# A fitted model's guesses (not first-principles results)

We ran ML-r²SCAN on the lanthanum vanadate(112) surface in Cmcm, orthorhombic (from the bulk band edges) and found that its IP is 7.38 eV. When a neutral C vacancy in Ti2MoC3 in P-3m1 (C-rich) is calculated with ML-r²SCAN, the E$_{form}$ is -0.22 eV. We ran ML-r2SCAN with HSE06 band edges on phosphorus on the oxygen site in calcium metasilicate in P2$_{1}$/c, monoclinic (growth conditions most conducive to defect formation) (remark: further charges may be stable) and found that its defect formation enthalpy with the Fermi energy at midgap is 3.11 eV. When the Li$_{3}$In$_{2}$AgSeS$_{4}$(001) surface in P-1, triclinic is calculated with ML-r2SCAN+rVV10, the surface energy per unit area is 0.45 J m-2. We ran ML-r²SCAN on the (102) surface of LuHfZnN3 in Pna21 and found that its surface energy per unit area is 1.65 J m-2. When Cs$_{5}$Al$_{2}$Ga$_{3}$CSe$_{8}$ in P6$_{3}$/mmc, hexagonal is calculated with ML-HSE06, the optical dielectric constant is 4.30. We ran ML-r²SCAN on HfNb$_{2}$As in F222, orthorhombic and found that its ħω_p is 2.33 eV. We ran ML-r2SCAN+rVV10 on Na$_{4}$InSbCl$_{12}$ in P4/mmm, tetragonal and found that its electron effective mass is 1.22 mₑ.